Surrogate-model predictions

- tetragonal Nb5Se4(110) covered by trigonal ZrTe2(0001): ML-r²SCAN+rVV10 ideal work of separation 0.5 J/m2